crystal & space group & system & method & remark & result \\
\hline
Ti₃Ga in contact with InAlP₂(001) & - & - & ML-r2SCAN & - & interfacial energy σ -0.38 J m⁻² \\
Cs₂NaLuH₆ & Fm3̄m, #225 & vanadium atom occupying a lutetium lattice site & ML-r2SCAN with HSE06 band edges & further charges may be stable & charge-state transition level (+/0) referenced to the VBM 1.97 eV \\
SnO₂(100)–RuAl(110) interface & - & - & ML-r2SCAN+rVV10 with HSE06 band edges & - & n-type SBH -0.36 eV \\
LaScO₃/KTaO₃ heterojunction (substrate: PrScO₃(001)) & - & - & an ML model of a dielectric-dependent hybrid+SOC & this method failed a lab check & Ec(KTaO₃) - Ec(LaScO₃) -2.50 eV \\
Ni₂Ga₃ in contact with BP(110) & - & - & ML-r2SCAN with HSE06 band edges & this method failed a lab check & n-type SBH 1.37 eV \\
monoclinic Ba₂ZnO₃(001) on tetragonal CdZnTe₂(100) [zincblende (110)] & - & - & ML-r2SCAN+rVV10 with HSE06 band edges & - & Ev(Ba₂ZnO₃) - Ev(CdZnTe₂) -1.60 eV \\
ZnCoGe2S6 & P-1 & (113) surface & ML-r2SCAN+rVV10 & - & surface formation energy 0.50 J m⁻² \\
monoclinic YNbO₄(221̄) on β-ZrMo₂O₈(201̄) & - & - & ML-r2SCAN+rVV10 with HSE06 band edges & - & Ev(YNbO₄) - Ev(ZrMo₂O₈) 0.37 eV \\
Fd-3m LiZn(100) on P21/c As2Se3(010) & - & - & ML-r2SCAN+rVV10 with HSE06 band edges & this method failed a lab check & n-type SBH 1.01 eV \\
RbCsF2 & P-4n2 & (001) surface & ML-r2SCAN+rVV10 & - & ionisation energy 5.48 eV \\
amorphous SiO₂–HfO₂ dielectric stack incorporating an interlayer of tellurium oxide & - & - & ML-r2SCAN & a learned potential made the glass; this method failed a lab check; the HfO2 is largely crystalline & ΔVT -0.913 V \\
Ti₁₂AgC₈O₈ & R3̄m, #166 & - & ML-r2SCAN & - & bulk modulus K 120 GPa \\
C₁₀H₁₂CoNO₇P & P1̄, #2 & - & ML-HSE06 & - & predicted band gap Eg 3.47 eV \\
TiWBiC & P3̄m1, #164 & - & ML-r2SCAN & - & Drude plasma frequency 5.12 eV \\
NaSnP & Pnma, #62 & - & ML-r2SCAN and r2SCAN+rVV10 & - & low-frequency dielectric constant 13.8 \\
Ti₂₄ZnAg₇ & Cmce, #64 & - & ML-r2SCAN & - & intrinsic resistivity at 300 K 117 μΩ cm \\
GaSb/In₀.₀₆₂₅Ga₀.₉₃₇₅As₀.₃₇₅Sb₀.₆₂₅ heterojunction (substrate: ZnTe(001)) & - & - & ML-HSE06+SOC & this method failed a lab check & Ev(GaSb) - Ev(In₀.₀₆₂₅Ga₀.₉₃₇₅As₀.₃₇₅Sb₀.₆₂₅) 0.11 eV \\
Pnna SnWO4(010) on Fm-3m LiI(110) & - & - & ML-r2SCAN+rVV10 with HSE06 band edges & - & Ev(SnWO₄) - Ev(LiI) 0.23 eV \\
WB₆ & P6₃/mmc, #194 & interstitial boron diffusion, path: the easiest & ML-r2SCAN on a learned potential's paths & - & migration energy 0.78 eV \\
Mn₂GaO₄ & Imma, #74 & - & ML-r2SCAN+U & - & electron band mass 1.07 m₀ \\
HgTc₂O₈ & P3̄m1, #164 & - & ML-r2SCAN & - & average LTC at 300 K excluding isotope scattering, from r2SCAN Boltzmann transport calculations 1.08 W/m·K \\
trigonal Nd₂O₂S(0001) on cubic AlP(111)A & - & - & ML-r2SCAN+rVV10 with HSE06 band edges & 4f levels left out & Ev(Nd₂O₂S) - Ev(AlP) -1.73 eV \\
amorphous P54Nb46 oxide & - & - & ML-r2SCAN+rVV10 & a learned potential made the glass & ΔEf -2.54 eV atom⁻¹ \\
Hf4InCu2Sn & P-42m & - & ML-r2SCAN & - & Drude plasma frequency 3.29 eV \\
Sr2CaAg3Ge4 & P-4m2 & - & ML-r2SCAN & - & Drude plasma frequency 3.95 eV \\
Mg4CdS5 & I-4m2 & - & ML-r2SCAN+rVV10 & - & electron band mass 0.28 m₀ \\
amorphous Ge₄₅Sb₁₈Te₃₃Se₄ & - & - & ML-r2SCAN with HSE06's shift & a learned potential made the glass; this method failed a lab check & predicted Tauc band gap 0.35 eV \\
Y₃Pd₅Si & Imma, #74 & - & ML-r2SCAN & - & formation energy -0.94 eV atom⁻¹ \\
ordered Ti₀.₂Hf₀.₈N & I4/m, #87 & - & ML-r2SCAN & - & intrinsic resistivity at 300 K 20.0 μΩ cm \\
Li₂ZnNb₄O₁₂ & P1, #1 & - & ML-r2SCAN & - & clamped-ion permittivity ε∞ computed with the r2SCAN functional 5.04 \\
AlH₄NiPO₄·H₂O & Pmn2₁, #31 & - & ML-HSE06 & - & electronic contribution to the dielectric constant 2.54 \\
Mg₃CrN₄(100) surface & P1̄, #2 & - & ML-r2SCAN & - & ionisation energy 4.52 eV \\